Predictions of a model fitted to DFT for real and hypothetical materials.

* C1 S5 Ta4 (No. 12): ML-HSE06 predicted band gap 0.0 eV
* CuMgSn intermetallic (No. 139), Mg–Cu antisite pair, charge: 0: ML-r2SCAN energy to exchange two nearby atoms 1.0 eV